Estimates for ideal, clean interfaces

At the ML-predicted r2SCAN+rVV10 level, an orthorhombic BaPd (010)/cubic SnF₃ (110) stack (remark: this method failed a lab check: work of separation) shows a work of separation of 2.24 J/m².
At the ML-predicted r2SCAN+rVV10 level, Fm-3m LaS(100) on I4/mmm WSi2(001) shows a work of separation of 1.99 J/m².
At the ML-predicted r2SCAN+rVV10 level, a cubic LiTl (100)/hexagonal AlN (101̄0) stack (remark: this method failed a lab check: work of separation) shows a work of separation of 1.6 J/m².
At the ML-predicted r2SCAN+rVV10 level, a hexagonal TiB₂ (0001)/cubic YAg (110) stack shows a work of separation of 3.7 J/m².
At the ML-predicted r2SCAN+rVV10 level, a hexagonal ZnO (101̄0)/rhombohedral ZnPtF₆ (011̄2) stack shows a work of separation of 0.73 J/m².
According to ML-predicted r2SCAN+rVV10, a monoclinic MoTe₂ (001)/cubic SnF₃ (110) stack (remark: this method failed a lab check: work of separation) has a work of separation of 0.16 J/m².
At the ML-predicted r2SCAN+rVV10 level, a hexagonal TiB₂ (0001)/tetragonal GeO₂ (100) stack (remark: this method failed a lab check: work of separation) shows a work of separation of 5.14 J/m².
At the ML-predicted r2SCAN+rVV10 level, a trigonal SiTe₂ (011̄1)/tetragonal YB₄ (100) stack shows a work of separation of 1.75 J/m².
At the ML-predicted r2SCAN+rVV10 level, Pm-3n W(100) on P21/m HfSe3(001) (remark: this method failed a lab check: work of separation) shows a work of separation of 2.47 J/m².
At the ML-predicted r2SCAN+rVV10 level, an orthorhombic PtGe₂ (010)/tetragonal Mn₂Au (110) stack shows a work of separation of 2.21 J/m².
At the ML-predicted r2SCAN+rVV10 level, a hexagonal Dy (0001)/cubic TaIr₃ (111) stack shows a work of separation of 4.25 J/m².
According to ML-predicted r2SCAN+rVV10, a cubic HfIr₃ (100)/cubic ScAuSn (100) stack (remark: this method failed a lab check: work of separation) has a work of separation of 4.16 J/m².
At the ML-predicted r2SCAN+rVV10 level, Cmcm ZrGe2(010) on Fm-3m Pt(100) shows a work of separation of 4.48 J/m².
According to ML-predicted r2SCAN+rVV10, a TaN (101̄1) (P6̄m2)/cubic GaAs (110) stack (remark: this method failed a lab check: work of separation) has a work of separation of 2.69 J/m².
At the ML-predicted r2SCAN+rVV10 level, a cubic Sc₃InN (111)/cubic DyH₂ (111) stack shows a work of separation of 2.04 J/m².
At the ML-predicted r2SCAN+rVV10 level, a cubic NiAl (110)/rhombohedral PtCoO₂ (0001) stack shows a work of separation of 5.62 J/m².
According to ML-predicted r2SCAN+rVV10, a cubic CdS (110)/tetragonal Bi₂O₂Te (103) stack has a work of separation of 0.6 J/m².
At the ML-predicted r2SCAN+rVV10 level, an orthorhombic PtSi (100)/hexagonal WC (101̄0) stack shows a work of separation of 2.98 J/m².
According to ML-predicted r2SCAN+rVV10, a rhombohedral LaCuO₃ (112̄0)/cubic ThN (100) stack has a work of separation of 5.16 J/m².
According to ML-predicted r2SCAN+rVV10, an orthorhombic TiB (001)/orthorhombic Ba₂In₂O₅ (100) stack (remark: this method failed a lab check: work of separation) has a work of separation of 5.28 J/m².
According to ML-predicted r2SCAN+rVV10, a cubic LuRh₂ (111)/cubic Mg₂Ge (111) stack (remark: this method failed a lab check: work of separation) has a work of separation of 2.34 J/m².
At the ML-predicted r2SCAN+rVV10 level, a trigonal Ta₂C (011̄1)/monoclinic NbSb₂ (101̄) stack shows a work of separation of 2.12 J/m².
According to ML-predicted r2SCAN+rVV10, a hexagonal VP (101̄0)/rhombohedral NaScO₂ (101̄4) stack (remark: this method failed a lab check: work of separation) has a work of separation of 0.52 J/m².
According to ML-predicted r2SCAN+rVV10, a monoclinic TaSb₂ (101̄)/tetragonal Li₂CN₂ (101) stack (remark: this method failed a lab check: work of separation) has a work of separation of 0.38 J/m².